# Surrogate-model predictions for known or invented materials (not calculations)

crystal & space group & case & theory & migration energy [eV] \\
\hline
Lu$_{3}$Al$_{11}$GeO$_{23}$ & #151 & lutetium vacancy hopping, ion charge: 2, path: the easiest & ML-HSE06 on a learned potential's paths & 2.7 \\